ML estimates for possibly hypothetical materials (not first-principles results)

ML-r2SCAN run on amorphous B29C44Si27 (2.679 g/cc) (remark: a learned potential made the glass) finished: total dielectric constant (electronic + ionic) = 13